YScO2(O2) (space group P2/m) | ML-r2SCAN meta-GGA | electronic permittivity by r2SCAN: 4.11
Ga₀.₈₃B₀.₁₇O₁.₂₉N₀.₁₄ glass | ML-r2SCAN with HSE06's shift (remark: a learned potential made the glass; this method failed a lab check) | estimated Tauc gap: 3.60 eV
Cu₃HoBa₂O₇ (space group Pmmm), neutral vacancy on the O sublattice, O-rich | ML-r2SCAN meta-GGA | formation energy: 1.22 eV
Pt (111) deposited on Fe (100), coincidence cell 4 | ML-r2SCAN+rVV10 (remark: this method failed a lab check) | work of separation: 4.83 J/m²